Surrogate-model predictions

[estimated DFT-HSE06] monoclinic hafnium oxide in P2_1/c, #14, Na–Ba defect pair (NaHf–BaHf) (remark: shallow levels aren't counted): (-/0) level relative to the valence band maximum = 0.9 eV
[ML-predicted DFT-r2SCAN] corundum alumina in R-3c, #167, vacancy-assisted diffusion of substitutional Se on O sites, q = +2: migration barrier = 2.76 eV